ML estimates for possibly hypothetical materials (not first-principles results):

ML-r2SCAN run on largely disordered Cd gate on ZrO2, interfacial oxygen 2 nm⁻² (remark: a learned potential made the glass; this method failed a lab check) finished: effective work function = 4.54 eV
ML-r2SCAN run on Sc3Ir gate on HfO2 (remark: a learned potential made the glass; this method failed a lab check) finished: effective work function = 3.34 eV